Learned estimates of DFT results for real and hypothetical materials (not simulated directly).

[ML-r²SCAN+rVV10] Sn3MnBr8 in R-3m: average electron effective mass = 0.50 m_0
[ML-r²SCAN+U] BaFe2N2O8 in P3121: average electron effective mass = 6.6 m_0
[ML-r2SCAN] ordered Cs0.25K0.5Li0.25Ge0.75Si0.25 in P65: average electron effective mass = 0.68 m_0
[ML-HSE06 with spin-orbit coupling where it matters, over all directions] LaPO3 in P-421c: average electron effective mass = 2.15 m_0
[ML-r2SCAN] Al3Na4Ge3O12I in P-43n: average electron effective mass = 0.45 m_0
[ML-HSE06 with spin-orbit coupling where it matters, over all directions] Mg2Ge2As3P in C2: average electron effective mass = 0.220 m_0
[ML-r²SCAN+U] W2GaCr2La2Sr2O17 in C222: average electron effective mass = 4.7 m_0
[ML-r2SCAN] AlCu3LiSbO6 in P-6c2: average electron effective mass = 0.66 m_0
[ML-r2SCAN] LuPtTi2O6 in C2/m: average electron effective mass = 1.66 m_0
[ML-r2SCAN] Mn2RuNa2O10 in P-1: average electron effective mass = 8.0 m_0
[ML-r2SCAN] NpY3Tl4S8 in R-3m: average electron effective mass = 1.03 m_0
[ML-r²SCAN+U+rVV10] ZrIn2SrF8 in P2/m: average electron effective mass = 0.82 m_0